Estimated by a model fitted to DFT

[estimated r²SCAN+rVV10] W2B(101) covered by TiTe2(0001): work of interfacial separation = 1.6 J m-2
[estimated r²SCAN+rVV10] CaHI(001) covered by MgF2(100): work of interfacial separation = 0.2 J m-2
[estimated r²SCAN+rVV10] Rh(111) in contact with B-terminated ReB2(0001) (rhenium diboride type) (remark: this method has passed no lab check, and failed one on pairs that react): work of separation (WoS) = 4 J m-2
[estimated r²SCAN+rVV10] Re(10-10) covered by Nb5Te4(110): work of interfacial separation = 2.2 J m-2
[estimated r²SCAN+rVV10] Pm-3m MgPd(100) on P-3m1 Ti2O(10-10): work of interfacial separation = 4.1 J m-2
[estimated r²SCAN+rVV10] XeF2(101) covered by TiAlN2(110) [rock salt (100)] (remark: this method failed a lab check: work of separation): work of interfacial separation = 3.9 J m-2
[estimated r²SCAN+rVV10] Zr3Te(110) covered by Nb(110): work of interfacial separation = 3.8 J m-2
[estimated r²SCAN+rVV10] SrTiO3(100) covered by Ru(0001) (remark: this method failed a lab check: work of separation): work of interfacial separation = 1.8 J m-2
[estimated r²SCAN+rVV10] P6/mmm Li3N(10-10) on Cmcm Gd3NbO7(010): work of interfacial separation = 1.4 J m-2
[estimated r²SCAN+rVV10] Ni3B(001) covered by TiSi2(001) [Cmcm]: work of interfacial separation = 4.2 J m-2
[estimated r²SCAN+rVV10] KO(110) covered by WN(10-10) (remark: this method failed a lab check: work of separation): work of interfacial separation = 0.7 J m-2
[estimated r²SCAN+rVV10] Nb5Te4(100) covered by Ir(100): work of interfacial separation = 2.1 J m-2
[estimated r²SCAN+rVV10] Fd-3m TiW(110) [bcc (110)] on Fm-3m LaSe(100): work of interfacial separation = 2 J m-2
[estimated r²SCAN+rVV10] Pnma YScO3(100) on Fd-3m MgSc2S4(110): work of interfacial separation = 1.2 J m-2
[estimated r²SCAN+rVV10] GaP(110) covered by InGaP2(001) [zincblende (100)]: work of interfacial separation = 1 J m-2
[estimated r²SCAN+rVV10] NbP(101) covered by Er(0001): work of interfacial separation = 4 J m-2
[estimated r²SCAN+rVV10] Fm-3m NaI(110) on Cmce BaB2Se6(001): work of interfacial separation = 0.3 J m-2
[estimated r²SCAN+rVV10] SrZnF4(101) covered by CaO(100): work of interfacial separation = 1 J m-2
[estimated r²SCAN+rVV10] C2/c Y2MoO6(100) on I-4 ZnAl2Se4(100): work of interfacial separation = 1.3 J m-2
[estimated r²SCAN+rVV10] Co(0001) on ZnO(10−10) (wurtzite structure) (remark: this method failed a lab check: a work of adhesion's change between two substrates): work of separation (WoS) = 1.8 J m-2
[estimated r²SCAN+rVV10] GdScO3(001) covered by CoCr2O4(110): work of interfacial separation = 3.2 J m-2
[estimated r²SCAN+rVV10] PrH2(110) covered by Hf(10-11): work of interfacial separation = 2 J m-2
[estimated r²SCAN+rVV10] Pm-3m ScRh3(111) on Fd-3m YIr2(111): work of interfacial separation = 4.4 J m-2
[estimated r²SCAN+rVV10] RbHoS2(10-14) covered by Pr2O2Te(103): work of interfacial separation = 1.1 J m-2